interface of β-Al₀.₅In₀.₂₅Ga₁.₂₅O₃ with β-(AlₓGa₁₋ₓ)₂O₃ (x = 0.75), (001) orientation, at the in-plane lattice constant of β-Al₁.₂₅In₀.₂₅Ga₀.₅O₃
functional: an ML model of a dielectric-dependent hybrid with spin–orbit coupling
remark: this method failed a lab check
valence band discontinuity ΔE_v (positive if higher in the first layer): 0.38 eV

β-Al1.5In0.5O3/β-Al1.5Ga0.5O3 on β-Ga2O3(−201)
functional: an ML model of a dielectric-dependent hybrid with spin–orbit coupling
remark: this method failed a lab check
valence band discontinuity ΔE_v (positive if higher in the first layer): 0.32 eV

interface of AgNbS₃ with BaₓPb₁₋ₓTiO₃ (x = 0.5), (001) orientation, at the in-plane lattice constant of CaZr₀.₇₅Ti₀.₂₅O₃
functional: an ML model of a dielectric-dependent hybrid with spin–orbit coupling
remark: this method failed a lab check
valence band discontinuity ΔE_v (positive if higher in the first layer): -0.39 eV

Sr0.5Pb0.5SnO3/Ba0.5Pb0.5TiO3 on CsNbO3(001)
functional: an ML model of a dielectric-dependent hybrid with spin–orbit coupling
remark: this method failed a lab check
valence band discontinuity ΔE_v (positive if higher in the first layer): -0.33 eV

interface of β-Al₁.₅In₀.₂₅Ga₀.₂₅O₃ with β-Al₁.₂₅In₀.₅Ga₀.₂₅O₃, (2̄01) orientation, at the in-plane lattice constant of β-Al₁.₂₅In₀.₅Ga₀.₂₅O₃
functional: an ML model of a dielectric-dependent hybrid with spin–orbit coupling
remark: this method failed a lab check
valence band discontinuity ΔE_v (positive if higher in the first layer): -0.28 eV

interface of LaInO₃ with La₀.₅Bi₀.₅Al₀.₅Ga₀.₅O₃, (001) orientation, at the in-plane lattice constant of KTa₀.₂₅Sb₀.₇₅O₃
functional: an ML model of a dielectric-dependent hybrid with spin–orbit coupling
remark: this method failed a lab check
valence band discontinuity ΔE_v (positive if higher in the first layer): -0.20 eV

interface of BaSnO₃ with K₀.₅Na₀.₅Ta₀.₂₅Nb₀.₇₅O₃, (001) orientation, at the in-plane lattice constant of SrTiO₃
functional: an ML model of a dielectric-dependent hybrid with spin–orbit coupling
remark: this method failed a lab check
valence band discontinuity ΔE_v (positive if higher in the first layer): -0.40 eV

interface of β-(InₓGa₁₋ₓ)₂O₃ (x = 0.25) with β-AlₓIn₁₋ₓGaO₃ (x = 0.5), (010) orientation, at the in-plane lattice constant of β-Al₁.₅In₀.₅O₃
functional: an ML model of a dielectric-dependent hybrid with spin–orbit coupling
remark: this method failed a lab check
valence band discontinuity ΔE_v (positive if higher in the first layer): -0.16 eV